Machine-learning estimates, not calculations

{"formula": "CsCl-type TbZn (111) grown on pyrite-type PdAs₂ (111)", "xc": "surrogate r²SCAN+rVV10", "work of separation [J/m²]": 3.54}
{"formula": "cubic Ca (111) grown on orthorhombic BaZnOS (110)", "xc": "surrogate r²SCAN+rVV10", "remark": "this method failed a lab check: work of separation", "work of separation [J/m²]": 1.94}
{"formula": "Fm-3m YSe(100) on Fm-3m Li2S(110)", "xc": "surrogate r²SCAN+rVV10", "remark": "this method failed a lab check: work of separation", "work of separation [J/m²]": 0.46}
{"formula": "L21 Co₂MnSn (110) grown on fcc Cu (111)", "xc": "surrogate r²SCAN+rVV10", "work of separation [J/m²]": 3.22}
{"formula": "Cu (111) coating on rock salt-type NaCl (110)", "xc": "surrogate r²SCAN+rVV10", "remark": "this method failed a lab check: a work of adhesion's change between two substrates", "work of separation [J/m²]": 0.56}
{"formula": "P4/mmm PdHg(101) on Fm-3m Au(100)", "xc": "surrogate r²SCAN+rVV10", "work of separation [J/m²]": 2.26}
{"formula": "α-W (110) grown on rhombohedral AlF₃ (101̄4)", "xc": "surrogate r²SCAN+rVV10", "remark": "this method failed a lab check: work of separation", "work of separation [J/m²]": 0.82}
{"formula": "hexagonal HfB₂ (101̄1) grown on cubic MgSe₂ (110)", "xc": "surrogate r²SCAN+rVV10", "remark": "this method failed a lab check: work of separation", "work of separation [J/m²]": 2.08}
{"formula": "perovskite YScO₃ (001) grown on orthorhombic LaCrO₃ (100)", "xc": "surrogate r²SCAN+rVV10", "work of separation [J/m²]": 3.27}
{"formula": "cubic SrMg (110) grown on cubic ZnSe (100)", "xc": "surrogate r²SCAN+rVV10", "remark": "this method failed a lab check: work of separation", "work of separation [J/m²]": 1.5}
{"formula": "orthorhombic ZrGe₂ (010) grown on cubic LaAlO₃ (100)", "xc": "surrogate r²SCAN+rVV10", "remark": "this method failed a lab check: work of separation", "work of separation [J/m²]": 2.18}
{"formula": "cubic LuMg (100) grown on cubic TiIr₃ (110)", "xc": "surrogate r²SCAN+rVV10", "work of separation [J/m²]": 5.58}
{"formula": "P4/mmm FePt(001) on P63/mmc BaAgP(0001)", "xc": "surrogate r²SCAN+rVV10", "remark": "this method failed a lab check: work of separation", "work of separation [J/m²]": 0.82}
{"formula": "trigonal TiTe₂ (0001) grown on orthorhombic Pb₃O₄ (100)", "xc": "surrogate r²SCAN+rVV10", "remark": "this method failed a lab check: work of separation", "work of separation [J/m²]": 0.27}
{"formula": "rhombohedral Ba₂PCl (101̄4) grown on rhombohedral NaScO₂ (101̄4)", "xc": "surrogate r²SCAN+rVV10", "work of separation [J/m²]": 0.51}
{"formula": "fcc Pd (111) grown on orthorhombic TiGe₂ (111)", "xc": "surrogate r²SCAN+rVV10", "work of separation [J/m²]": 3.5}
{"formula": "cubic Cs₂TeBr₆ (111) grown on rhombohedral TlErS₂ (0001)", "xc": "surrogate r²SCAN+rVV10", "work of separation [J/m²]": 0.19}
{"formula": "orthorhombic CaAg (010) grown on orthorhombic VB (001)", "xc": "surrogate r²SCAN+rVV10", "work of separation [J/m²]": 2.23}
{"formula": "monoclinic Sr₂Ru₃O₁₀ (101̄) grown on orthorhombic SiS₂ (010)", "xc": "surrogate r²SCAN+rVV10", "remark": "this method failed a lab check: work of separation", "work of separation [J/m²]": 0.47}
{"formula": "Hf (0001) coating on Sr-terminated cubic perovskite-type SrMoO₃ (001)", "xc": "surrogate r²SCAN+rVV10", "remark": "this method has passed no lab check, and failed one on pairs that react", "work of separation [J/m²]": 1.77}
{"formula": "Pt(001) on NiSi(111) (MnP structure)", "xc": "surrogate r²SCAN+rVV10", "remark": "this method has passed no lab check, and failed one on pairs that react", "work of separation [J/m²]": 4.38}
{"formula": "tetragonal CuAu (110) grown on orthorhombic ScGe (010)", "xc": "surrogate r²SCAN+rVV10", "work of separation [J/m²]": 2.29}
{"formula": "tetragonal Pt₃Ge (101) grown on tetragonal ZnF₂ (101)", "xc": "surrogate r²SCAN+rVV10", "remark": "this method failed a lab check: work of separation", "work of separation [J/m²]": 0.75}
{"formula": "tetragonal Nb₃Si₂ (110) grown on orthorhombic Ag₂SiO₃ (001)", "xc": "surrogate r²SCAN+rVV10", "remark": "this method failed a lab check: work of separation", "work of separation [J/m²]": 3.3}